Estimated by a model fitted to DFT

[estimated hybrid DFT (HSE06)] bulk 2H-WS2, migration of the arsenic interstitial, q = +1: migration barrier = 0.78 eV
[ML-hybrid DFT (HSE06)] zircon-type HfSiO4, nearest-neighbor V_Si–La_Hf pair: pair binding energy (energy cost of separating the pair) for Fermi energy at the valence band edge = 1.26 eV
[ML-predicted hybrid DFT (HSE06)] alpha-quartz SiO2 (space group P3221), Ca on Si's site next to a vacancy of O: pair binding energy (energy cost of separating the pair) for Ca_Si^0 + V_O^2+ -> (Ca_Si-V_O)^2+ = 3.63 eV
[ML-estimated hybrid DFT (HSE06)] ZnO, nearest-neighbor Ti_Zn–Re_Zn pair: pair binding energy (energy cost of separating the pair) for Re_Zn^1+ + Ti_Zn^1+ -> (Re_Zn-Ti_Zn)^2+ = -0.3 eV